# A fitted model's guesses

Q: What does ML-DFT (r2SCAN) give for Al2 Ge3 O9 in P-1?
A: The bulk modulus is 233 GPa.